Task: estimate the ML-r2SCAN+rVV10 result for the (111) surface of Ag2SrGeO4 in P-1.
Answer: surface energy 0.8 J/m^2

Q: What does ML-DFT (r2SCAN) give for GeP2S7Sn in Fdd2, No. 43?
A: The estimated band gap is 2.1 eV.

Task: estimate the ML-r2SCAN+rVV10 result for Al3LiSb2Te2 (1 1 3) in P-4m2, No. 115.
Answer: surface energy 0.6 J/m^2

Task: estimate the ML-DFT (r2SCAN) result for AsC6Te4TlZr12 in P-6, No. 174.
Answer: estimated band gap 0.0 eV

Q: What does ML-DFT (r2SCAN) give for B4HfZr (10-12) in P6/mmm, No. 191?
A: The hydrogen adsorption energy calculated with the r²SCAN functional is -1.1 eV.

Task: estimate the ML-DFT (r2SCAN) result for GaPdRhTb2Zr in R3m, No. 160.
Answer: intrinsic resistivity at 300 K 93 micro-ohm cm

Q: What does ML-DFT (r2SCAN) give for YLa3Sn2 in P6mm?
A: The plasma frequency ωp is 1.8 eV.

Q: What does ML-DFT (r2SCAN) give for Ga2Ge6In4Se9Te3 in P-1, No. 2?
A: The B0 is 21 GPa.

Q: What does ML-r2SCAN+rVV10 give for TiTc (110) [Pm-3m] on an YF3 (010) [Pnma] substrate (remark: this method failed a lab check)?
A: The work of separation is 0.8 J/m^2.

Q: What does ML-DFT (r2SCAN) give for the Ge (001)–Pt2Sn3 interface?
A: The interfacial energy is 0.7 J/m^2.

Task: estimate the ML-r2SCAN+U+rVV10 result for H2Ni16O17 in P-1, No. 2.
Answer: effective mass (holes) 3.1 m0

Q: What does ML-r2SCAN+rVV10 with HSE06 band edges give for Fe(110) on BiOCl(001) (matlockite structure)?
A: The n-type Schottky barrier is -0.2 eV.